Surrogate-model predictions

We ran surrogate r2SCAN+rVV10 on the Pm$\bar{3}$m AuZn(100)/P4/mmm NbRu(101) interface and found that its work of separation is 3.32 J/m².
When Ga(010) on top of TaC(001) (rock salt type) is calculated with surrogate r2SCAN+rVV10 (remark: this method has passed no lab check, and failed one on pairs that react), the work of separation is 1.64 J/m².
When the Pm$\bar{3}$m LuMg(100)/Pnma BaI$_{2}$(001) interface is calculated with surrogate r2SCAN+rVV10 (remark: this method failed a lab check: work of separation), the work of separation is 0.68 J/m².
When the P6$_{3}$/mmc NiAs(10$\bar{1}$0)/F$\bar{4}$3m BN(110) interface is calculated with surrogate r2SCAN+rVV10 (remark: this method failed a lab check: work of separation), the work of separation is 0.69 J/m².
When the P6/mmm YCu$_{5}$(10$\bar{1}$0)/Pnma BaCu$_{2}$Se$_{2}$(001) interface is calculated with surrogate r2SCAN+rVV10 (remark: this method failed a lab check: work of separation), the work of separation is 2.74 J/m².
When the P2/c ZnWO$_{4}$(010)/P4$_{1}$2$_{1}$2 TeO$_{2}$(101) interface is calculated with surrogate r2SCAN+rVV10, the work of separation is 0.56 J/m².
When the Cmcm ScSi(001)/Pm$\bar{3}$m HoRh(110) interface is calculated with surrogate r2SCAN+rVV10, the work of separation is 2.56 J/m².
When the Pm$\bar{3}$m BaMoO$_{3}$(110)/R$\bar{3}$ CaSnO$_{3}$(10$\bar{1}$4) interface is calculated with surrogate r2SCAN+rVV10 (remark: this method failed a lab check: work of separation), the work of separation is 1.81 J/m².
When Nb(110) on top of LiGaO$_{2}$(010) (β-NaFeO2 type) is calculated with surrogate r2SCAN+rVV10 (remark: this method failed a lab check: a work of adhesion's change between two substrates), the work of separation is 2.47 J/m².
We ran surrogate r2SCAN+rVV10 on Pb(001) on top of CeO$_{2}$(110) (fluorite type) (remark: this method failed a lab check: a work of adhesion's change between two substrates) and found that its work of separation is 0.8 J/m².
We ran surrogate r2SCAN+rVV10 on the Fm$\bar{3}$m Pt(100)/I4/mcm W$_{2}$B(211) interface and found that its work of separation is 5.37 J/m².
When Pt$_{3}$Sn(111) on top of TaB(101) (CrB type) is calculated with surrogate r2SCAN+rVV10 (remark: this method has passed no lab check, and failed one on pairs that react), the work of separation is 3.9 J/m².